- Ru3RhN (Pm-3m): ML-DFT-PBEsol ρ(300 K) 16.0 uOhm cm
- FeZnBa2 (R3m): ML-DFT (r2SCAN) ρ(300 K) 69 uOhm cm
- ReTi3C4 (Immm): ML-DFT (r2SCAN) ρ(300 K) 32.2 uOhm cm
- Cu3Ta (Pmmn): ML-DFT-PBEsol ρ(300 K) 25.1 uOhm cm
- InNb8N4 (C2/m): ML-DFT (r2SCAN) ρ(300 K) 84 uOhm cm
- TiAlN2 (R3m): ML-DFT (r2SCAN) ρ(300 K) 32.9 uOhm cm
- V4In4Si3 (P21/m): ML-DFT (r2SCAN) ρ(300 K) 89 uOhm cm
- Ga3BiHf2 (Cmmm): ML-DFT (r2SCAN) ρ(300 K) 22.5 uOhm cm
- FeVTa2 (P4/mmm): ML-DFT (r2SCAN) ρ(300 K) 17.1 uOhm cm
- Sn9In (I-4): ML-DFT (r2SCAN) ρ(300 K) 30.9 uOhm cm
- Zn7Co (I4/mmm): ML-DFT-PBEsol ρ(300 K) 13.8 uOhm cm
- Pd3Cu8Ga3AlMg (P1): ML-DFT (r2SCAN) ρ(300 K) 10.0 uOhm cm
- PbPdCa (P-62m): ML-DFT (r2SCAN) ρ(300 K) 39.5 uOhm cm
- Li4Mg2ZnAl (R3m): ML-DFT (r2SCAN) ρ(300 K) 8.8 uOhm cm
- Pt6Cu5TiZr2 (P-42m): ML-DFT (r2SCAN) ρ(300 K) 17.6 uOhm cm
- Au6AgPd (I4/mmm): ML-DFT (r2SCAN) ρ(300 K) 3.63 uOhm cm
- ScZrSb2 (I41/amd): ML-DFT (r2SCAN) ρ(300 K) 29.5 uOhm cm
- V4WRu3 (Pmmm): ML-DFT-PBEsol ρ(300 K) 25.5 uOhm cm
- Hf8Cu5SnPb (P1): ML-DFT (r2SCAN) ρ(300 K) 119 uOhm cm
- Y2SiTe (I4/mmm): ML-PBEsol with spin–orbit coupling ρ(300 K) 36.1 uOhm cm
- GaMoW2 (P4/nmm): ML-DFT (r2SCAN) ρ(300 K) 25.6 uOhm cm
- Ir4Rh3Fe (C2/m): ML-PBEsol with spin–orbit coupling ρ(300 K) 22.9 uOhm cm
- Zn3Au (I4/mmm): ML-DFT-PBEsol ρ(300 K) 7.2 uOhm cm
- MoNi2Ta5S12 (P63/mcm): ML-DFT (r2SCAN) ρ(300 K) 127 uOhm cm
- Pb2Mn3Se2 (R-3m): ML-PBEsol with spin–orbit coupling ρ(300 K) 88 uOhm cm
- Ti6Si2B (P-62m): ML-DFT (r2SCAN) ρ(300 K) 26.5 uOhm cm
- Y6Rh5Ga (Immm): ML-DFT (r2SCAN) ρ(300 K) 21.6 uOhm cm
- Zr5SiSb3 (I-4): ML-DFT (r2SCAN) ρ(300 K) 76 uOhm cm
- SrNd3Te4 (R-3m): ML-DFT (r2SCAN) ρ(300 K) 48 uOhm cm
- GeAl2Co (Cmcm): ML-DFT (r2SCAN) ρ(300 K) 20.4 uOhm cm
- La3Pa2Co6B3 (R3): ML-DFT (r2SCAN) ρ(300 K) 94 uOhm cm
- BiSe (R-3m): ML-PBEsol with spin–orbit coupling ρ(300 K) 81 uOhm cm